Estimated by a model fitted to DFT

ML-estimated HSE06 hybrid DFT gives Se on Si's site next to interstitial H in 3C-SiC in F-43m an E_bind (Se_Si^{+2} + H_i^{-1} → (Se_Si–H_i)^{+1}, > 0 is attractive) of 1.4 eV.